Within ML-r²SCAN, Ru6AgGa2Zr39Y2 (Cmm2) is found to have an absorption of a small sphere in water (400 to 700 nm) of 13.7 μm²/μm³. Within ML-r²SCANh, YPSe (Pnma) is found to have a volume of 21.6 Å³/atom. Within ML-r²SCAN, Ca2MnAs2 (Cmc21) is found to have an isochoric specific heat at 298 K of 0.416 J/(g K). Within ML-r²SCAN, Be3CdSe4 (P-43m) is found to have an elastic constant (C44) of 49.9 GPa. I4/mmm Ba2ZrS4(001) on Fddd Sc2Te3(001) was studied in ML-r²SCAN+rVV10 with HSE06 band edges, where its conduction offset (film less substrate) equals -0.57 eV. AlAgTeS (Cc) was studied in ML-r²SCAN+rVV10, where its highest phonon frequency equals 456 cm-1. Within ML-r²SCAN, CuYSrS3 (Pnma) is found to have a hole mass (along c) of 2.68 m_e. In5SeTe4 (I4/m) was studied in ML-r²SCAN+rVV10, where its bulk over shear modulus equals 2.63. Within ML-r²SCAN, BaAgF3 (Pm-3m) is found to have a distance to the next valence band of 0.003 eV. ThCr2Si2-type Ir2YSi2 was studied in ML-r²SCAN, where its net moment equals 0.000 μB/atom. CeAg3As2S6 (P-1) was studied in ML-r²SCAN shifted to the HSE06 gap, where its predicted onset above band gap equals 0.190 eV. nickel pyrovanadate (P2_1/c) (evaluated at temperature T = 300 K) was studied in ML-r²SCAN+U, where its frequency below which heat is carried (50%) equals 66.8 cm-1. a SrAs(10-10)/monoclinic Ga2O3(100) junction was studied in ML-r²SCAN+rVV10 with HSE06 band edges, where its conduction offset (film less substrate) equals 0.22 eV. Within ML-r²SCAN, GaZn10La8Sr (P4/mmm) is found to have a wavelength (dip in reflectance) of 682 nm. GeRuO3 (P-3m1) was studied in ML-r²SCAN+rVV10, where its spin polarisation of current equals -45 %. W4Hf3Sc (R-3m) was studied in ML-r²SCAN, where its resistivity times mean free path along best axis equals 7.6 ×10⁻¹⁶ Ω m².